A fitted model's guesses (not simulated directly).

With ML-r2SCAN, we obtain for SrCuGaGe$_{2}$ (No. 13) a R at λ = 550 nm of 52.8 %.